Predictions of a model fitted to DFT for possibly hypothetical materials:

[ML-r²SCAN] IrCuSn2 (P-3m1), Ir and Sn on each other's sites, charge: 0: ΔE for site exchange of a nearby atom pair = 2.6 eV
[ML-r²SCAN] ErAuSn (No. 189), single Au ↔ Sn site swap, charge: 0: ΔE for site exchange of a nearby atom pair = 1.3 eV
[ML-r²SCAN] NiHf3Se6 (No. 163), single Ni ↔ Hf site swap, charge: 0: ΔE for site exchange of a nearby atom pair = 1.9 eV
[ML-r²SCAN] C6H12N4O6 (P21/c), H and C on each other's sites, charge: 0: ΔE for site exchange of a nearby atom pair = 1.2 eV
[ML-r²SCAN] Ta7Ti7Al5N18 (No. 49), single Ta ↔ Ti site swap, charge: 0: ΔE for site exchange of a nearby atom pair = -0.3 eV
[ML-r²SCAN] ZrCu2 (No. 191), single Zr ↔ Cu site swap, charge: 0: ΔE for site exchange of a nearby atom pair = 2.4 eV
[ML-r²SCAN] Sc5Co2Pd (I4/mcm), Sc and Co on each other's sites, charge: 0: ΔE for site exchange of a nearby atom pair = 1.8 eV
[ML-r2SCAN+U] VInF6 (No. 148), single In ↔ V site swap, charge: 0: ΔE for site exchange of a nearby atom pair = 1.2 eV
[ML-r²SCAN] EuHgGe (No. 186), single Hg ↔ Ge site swap, charge: 0: ΔE for site exchange of a nearby atom pair = 0.5 eV
[ML-r²SCAN] FeNiSn (No. 55), single Fe ↔ Sn site swap, charge: 0: ΔE for site exchange of a nearby atom pair = 1.4 eV
[ML-r2SCAN+rVV10] Ge2Te3S (No. 187), single S ↔ Te site swap, charge: 0: ΔE for site exchange of a nearby atom pair = -0.2 eV
[ML-r2SCAN+U] BiTiFeO5 (Pc), Bi and Ti on each other's sites, charge: 0: ΔE for site exchange of a nearby atom pair = 1.7 eV
[ML-r²SCAN] Sr4Mg2RuO4 (No. 139), single Ru ↔ Mg site swap, charge: 0: ΔE for site exchange of a nearby atom pair = 2.7 eV
[ML-r²SCAN] Al6Zn4Co5CuOs3 (Fmm2), Os and Al on each other's sites, charge: 0: ΔE for site exchange of a nearby atom pair = 1.2 eV
[ML-r²SCAN] Re3OsN (No. 186), single Re ↔ N site swap, charge: 0: ΔE for site exchange of a nearby atom pair = 5.4 eV
[ML-r²SCAN] MoGa3 (No. 194), single Ga ↔ Mo site swap, charge: 0: ΔE for site exchange of a nearby atom pair = 2.6 eV